Properties predicted by machine learning for real and hypothetical materials.

## HgBr (P4$_2$/ncm, #138), (001) surface
ML-r2SCAN+rVV10 results
estimated gap at face: 2.11 eV

## MnSrY$_2$O$_6$ (P2$_1$/c, #14), (10$\bar{1}$) surface
ML-r2SCAN+U results
estimated gap at face: 1.78 eV

## Sc$_4$C$_3$ (I$\bar{4}$3d, #220), (110) surface
ML-DFT-r2SCAN results
estimated gap at face: 0.03 eV

## Cd$_3$Mg$_6$H$_{11}$I$_3$O$_5$ (P2$_1$, #4), (101) surface
ML-r2SCAN+rVV10 results
estimated gap at face: 2.41 eV

## Hf2B2O7 (P-1), (1-21) surface
ML-DFT-r2SCAN results
estimated gap at face: 4.67 eV

## Na$_3$AsSe$_4$ (Pmn2$_1$, #31), (010) surface
ML-DFT-r2SCAN results
estimated gap at face: 1.39 eV

## Cu$_3$BaO$_4$ (Cmmm, #65), (120) surface
ML-DFT-r2SCAN results
estimated gap at face: 0.37 eV

## Y$_2$S$_3$ (Fddd, #70), (103) surface
ML-DFT-r2SCAN results
estimated gap at face: 1.98 eV